# Learned estimates of DFT results for materials that may not exist (not first-principles results)

Crystal  Functional  Remark  Hole barrier from the first layer into the second [eV]
Ge0.9375Sn0.0625/Si0.75Ge0.25 on Si(001)  ML-HSE06 + SOC  this method failed a lab check  0.94